Surrogate-model predictions for possibly hypothetical materials (not first-principles results)

aluminum in No. 139, dilute Sc solute / ML-DFT (r2SCAN) / solution enthalpy referenced to the pure solute element -1.25 eV
tungsten in No. 229, dilute Ge solute / ML-DFT (r2SCAN) / solution enthalpy referenced to the pure solute element 1.20 eV
Zn in Im-3m, dilute Au solute / ML-DFT (r2SCAN) / solution enthalpy referenced to the pure solute element -0.12 eV
fcc rhodium metal, dilute Au solute / ML-DFT (r2SCAN) / solution enthalpy referenced to the pure solute element 0.79 eV
iridium in No. 225, dilute Ru solute / ML-DFT (r2SCAN) / solution enthalpy referenced to the pure solute element -0.16 eV
Pt in Fm-3m, dilute W solute / ML-DFT (r2SCAN) / solution enthalpy referenced to the pure solute element -1.91 eV
phosphorus in No. 166, dilute Sb solute / ML-r2SCAN+rVV10 / solution enthalpy referenced to the pure solute element 0.90 eV